Machine-learning estimates for known or invented materials (not simulated directly).

Calculations on La8NiIn3(21-30) surface (P6_3mc) with ML-r²SCAN yield an E_surf of 0.9 J/m².